Surrogate-model predictions

| Formula | Functional | Remark | Result |
|---|---|---|---|
| Hf(101̄1)/InAs(110) junction | ML-predicted r2SCAN+rVV10 | this method failed a lab check: work of separation | work of separation (WoS) 2.3 J m-2 |
| Ti₃AlC₂(0001)/Pd₃B(001) junction | ML-predicted r2SCAN+rVV10 | - | work of separation (WoS) 4.3 J m-2 |
| tetragonal MoO₂(001)/La₂O₂Se(0001) junction | ML-predicted r2SCAN+rVV10 | this method failed a lab check: work of separation | work of separation (WoS) 1.4 J m-2 |
| CuZn(110)/B-terminated TiB₂(0001) (aluminium diboride type) interface | ML-predicted r2SCAN+rVV10 | this method has passed no lab check, and failed one on pairs that react | interfacial cleavage energy 3.7 J m-2 |
| ZrNi₃(101̄0)/PrOI(001) junction | ML-predicted r2SCAN+rVV10 | this method failed a lab check: work of separation | work of separation (WoS) 0.6 J m-2 |
| V(110) on Hf-ended HfB2(0001) (aluminium diboride structure) | ML-predicted r2SCAN+rVV10 | this method has passed no lab check, and failed one on pairs that react | interfacial cleavage energy 4.7 J m-2 |
| P21/m HfTe3(001) on P4/mmm FePt(100) | ML-predicted r2SCAN+rVV10 | - | work of separation (WoS) 1.8 J m-2 |
| P6/mmm TaB2(10-11) on Pm-3m ThTe(110) | ML-predicted r2SCAN+rVV10 | - | work of separation (WoS) 2.1 J m-2 |
| Mo₂N(001)/CuCrO₂(11̄02) junction | ML-predicted r2SCAN+rVV10 | this method failed a lab check: work of separation | work of separation (WoS) 2.4 J m-2 |
| Hf₂S(101̄0)/Li₂S(111) junction | ML-predicted r2SCAN+rVV10 | this method failed a lab check: work of separation | work of separation (WoS) 0.5 J m-2 |
| TiSi(110)/Cr₂AlC(0001) junction | ML-predicted r2SCAN+rVV10 | - | work of separation (WoS) 4.3 J m-2 |
| hexagonal BN(0001)/BaHCl(001) junction | ML-predicted r2SCAN+rVV10 | - | work of separation (WoS) 0.2 J m-2 |
| AlGaN₂(100) [wurtzite (11-20)]/AlSb(110) junction | ML-predicted r2SCAN+rVV10 | - | work of separation (WoS) 1 J m-2 |
| Ca₂Ge(100)/WSe₂(0001) junction | ML-predicted r2SCAN+rVV10 | - | work of separation (WoS) 0.6 J m-2 |
| SrPd₅(112̄1)/Nb₅Si₃(110) junction | ML-predicted r2SCAN+rVV10 | - | work of separation (WoS) 3.8 J m-2 |
| LaPd₃(111)/V₃Si(111) junction | ML-predicted r2SCAN+rVV10 | - | work of separation (WoS) 3.1 J m-2 |
| Cmce Ga(111) on Im-3m Na(110) | ML-predicted r2SCAN+rVV10 | - | work of separation (WoS) 1.3 J m-2 |
| PdAs₂(100)/PtAs₂(100) junction | ML-predicted r2SCAN+rVV10 | this method failed a lab check: work of separation | work of separation (WoS) 2.1 J m-2 |
| NiSi₂(111)/MoP₂(111) junction | ML-predicted r2SCAN+rVV10 | - | work of separation (WoS) 1.9 J m-2 |
| PdTe(101̄0)/V₃B₂(110) junction | ML-predicted r2SCAN+rVV10 | - | work of separation (WoS) 3.4 J m-2 |
| Co₂Al₉(001)/VB₂(101̄2) junction | ML-predicted r2SCAN+rVV10 | - | work of separation (WoS) 4.3 J m-2 |
| MgAu(111)/PaAs₂(001) junction | ML-predicted r2SCAN+rVV10 | - | work of separation (WoS) 1.4 J m-2 |
| tetragonal MoO₂(100)/HfS₂(0001) junction | ML-predicted r2SCAN+rVV10 | this method failed a lab check: work of separation | work of separation (WoS) 0.2 J m-2 |
| YNiSb(100)/MgRh₂O₄(100) junction | ML-predicted r2SCAN+rVV10 | - | work of separation (WoS) 4 J m-2 |
| SrNbO₃(010)/Cd(101̄0) junction | ML-predicted r2SCAN+rVV10 | - | work of separation (WoS) 1.1 J m-2 |
| Ag(111)/InGaAs₂(112) [zincblende (110)] junction | ML-predicted r2SCAN+rVV10 | this method failed a lab check: work of separation | work of separation (WoS) 1.1 J m-2 |
| AlSb(100)/NaCl(100) junction | ML-predicted r2SCAN+rVV10 | - | work of separation (WoS) 0.3 J m-2 |
| Yb(111)/HfIr₃(110) junction | ML-predicted r2SCAN+rVV10 | - | work of separation (WoS) 3.5 J m-2 |
| Rh₂P(110)/AgInSe₂(101) junction | ML-predicted r2SCAN+rVV10 | this method failed a lab check: work of separation | work of separation (WoS) 1.4 J m-2 |
| SrCO₃(001)/K₃Sb(0001) junction | ML-predicted r2SCAN+rVV10 | - | work of separation (WoS) 0.7 J m-2 |
| TiAl₃(101)/K₂S₃(010) junction | ML-predicted r2SCAN+rVV10 | this method failed a lab check: work of separation | work of separation (WoS) 2.6 J m-2 |
| CdCl₂(0001)/Bi₄O₇(010) junction | ML-predicted r2SCAN+rVV10 | - | work of separation (WoS) 0.2 J m-2 |